{"compound": "Hf5In2Se3S8", "space_group": "No. 163", "method": "ML-HSE06", "estimated bandgap [eV]": 1.14}
{"compound": "Sb2O5", "space_group": "P21/m", "method": "ML-HSE06", "estimated bandgap [eV]": 2.48}
{"compound": "NaPO2NH", "space_group": "R-3", "method": "ML-HSE06", "estimated bandgap [eV]": 7.01}
{"compound": "LaInAuCl6", "space_group": "No. 62", "method": "ML-HSE06", "estimated bandgap [eV]": 1.07}
{"compound": "CaBa3Te4", "space_group": "No. 214", "method": "ML-HSE06", "estimated bandgap [eV]": 2.33}
{"compound": "RbMg2BiTe3S3", "space_group": "P-1", "method": "ML-HSE06", "estimated bandgap [eV]": 1.32}
{"compound": "GdCu3O3", "space_group": "No. 52", "method": "ML-HSE06", "estimated bandgap [eV]": 2.71}
{"compound": "Gd2Zr2O7", "space_group": "No. 9", "method": "ML-HSE06", "estimated bandgap [eV]": 5.64}
{"compound": "Cu3AuSe8Br2Cl6", "space_group": "No. 4", "method": "ML-HSE06", "estimated bandgap [eV]": 1.67}
{"compound": "K3Rb2BaFeH10", "space_group": "No. 5", "method": "ML-HSE06", "estimated bandgap [eV]": 2.89}
{"compound": "Ga3Rh2N5", "space_group": "No. 156", "method": "ML-HSE06", "estimated bandgap [eV]": 0.25}
{"compound": "Ca4As2S", "space_group": "No. 122", "method": "ML-DD-RSH-CAM with spin-orbit coupling", "estimated bandgap [eV]": 2.40}
{"compound": "Rb2Sr3Pu4GeBr14", "space_group": "Immm", "method": "ML-HSE06", "estimated bandgap [eV]": 1.02}
{"compound": "P3O5", "space_group": "P-1", "method": "ML-HSE06", "estimated bandgap [eV]": 4.31}
{"compound": "Cu2FeIn2S5", "space_group": "No. 122", "method": "ML-HSE06", "estimated bandgap [eV]": 1.77}
{"compound": "RbAsO3", "space_group": "No. 64", "method": "ML-DD-r2SCANH with spin-orbit coupling", "estimated bandgap [eV]": 7.90}
{"compound": "Ba7CuRu16O48", "space_group": "No. 8", "method": "ML-HSE06", "estimated bandgap [eV]": 1.53}
{"compound": "LiBiS2", "space_group": "No. 152", "method": "ML-HSE06", "estimated bandgap [eV]": 1.97}
{"compound": "Ra2IrO6", "space_group": "No. 186", "method": "ML-HSE06", "estimated bandgap [eV]": 0.89}
{"compound": "I4B6As11", "space_group": "C2/m", "method": "ML-HSE06", "estimated bandgap [eV]": 1.46}
{"compound": "Ba3Zr2Nb2Bi3Pt4", "space_group": "No. 1", "method": "ML-HSE06", "estimated bandgap [eV]": 0.00}
{"compound": "La2ZnHfO6", "space_group": "R-3", "method": "ML-HSE06", "estimated bandgap [eV]": 5.86}
{"compound": "CaAl9ZrO15(BO3)", "space_group": "P63/m", "method": "ML-HSE06", "estimated bandgap [eV]": 6.64}
{"compound": "NaBi(TeO4)2·H2O", "space_group": "No. 14", "method": "ML-HSE06", "estimated bandgap [eV]": 3.85}